compound  space group  system  method  E_vac − E_VBM [eV]
(001)-oriented monoclinic HfCu6PtO7 surface  P21/c  -  ML-DFT (r2SCAN)  5.30
(110)-oriented triclinic MgNiSb4O12 surface  P1  -  ML-DFT (r2SCAN)  7.10
AgAuSc2O4  P-6m2  (10-10) surface  ML-DFT (r2SCAN)  5.16
Cs2AgVTe4  Fddd  (001) surface  ML-r2SCAN+rVV10  4.14
Lu6ScIn5O18  Cm  (100) surface  ML-DFT (r2SCAN)  5.94
(1-21)-oriented triclinic Mg6Hg3Sb10 surface  P-1  -  ML-DFT (r2SCAN)  4.63
(001)-oriented triclinic Cu3GeBi3Te12As6O9 surface  P-1  -  ML-DFT (r2SCAN)  5.05
(010)-oriented orthorhombic Na2ZnGeS4 surface  Pmn21  -  ML-DFT (r2SCAN)  5.07
(10-2)-oriented monoclinic Cs6KNa2LuSb4 surface  P21/m  -  ML-r2SCAN+rVV10  2.07
(001)-oriented triclinic W3SO12 surface  P-1  -  ML-r2SCAN+U+rVV10  8.58
CsRbVSe3  C2/m  (100) surface  ML-r2SCAN+rVV10  3.51
(10-14)-oriented rhombohedral BaSiN2 surface  R-3m  -  ML-DFT (r2SCAN)  2.48
ThGeTe3  P21/m  (001) surface  ML-r2SCAN+D4  5.32
Zn3AsAt3  Pm  (010) surface  ML-r2SCAN+rVV10  5.45
(01-11)-oriented trigonal ordered K0.4Na0.6Se5 surface  P3  -  ML-r2SCAN+rVV10  5.01
(001)-oriented orthorhombic CaBe2As2 surface  Pnma  -  ML-r2SCAN+rVV10  4.14
(110)-oriented cubic Mg2PdPtF12 surface  Fm-3m  -  ML-DFT (r2SCAN)  9.00
(102)-oriented monoclinic CsB4O6 surface  P21/c  -  ML-DFT (r2SCAN)  4.99
(010)-oriented monoclinic AgInTeS surface  Cc  -  ML-DFT (r2SCAN)  5.67
Na2NH  Pnma  (011) surface  ML-DFT (r2SCAN)  2.45
(001)-oriented monoclinic CrP4O12 surface  C2/c  -  ML-r2SCAN+U+rVV10  8.87
(010)-oriented monoclinic zinc pyrovanadate surface  P21/c  -  ML-r2SCAN+rVV10  7.96
(01-12)-oriented rhombohedral AlGaO3 surface  R-3c  -  ML-DFT (r2SCAN)  6.98
Ge4Te3S  P2/c  (10-1) surface  ML-r2SCAN+rVV10  4.58